Importantly, the ML-estimated volume per atom V₀ of CaMg5Te6 (C2/m) is 28.0 Å³.

Importantly, the ML-estimated volume per atom V₀ of Na3Se2SbO6 is 15.00 Å³.

Importantly, the ML-estimated volume per atom V₀ of CoP2H4C4N2O6 is 12.26 Å³.

Importantly, the ML-estimated volume per atom V₀ of Na2Si12B3HO30 is 11.68 Å³.

Importantly, the ML-estimated volume per atom V₀ of TiPd2 is 14.83 Å³.

Importantly, the ML-estimated volume per atom V₀ of PrSbPd is 24.8 Å³.